Calculated results with some random noise added

[approximate r2SCAN] ZrO2, interstitially diffusing Si, q = +4, monoclinic: rate-limiting migration barrier (within the (1 0 0) plane) = 2.39 eV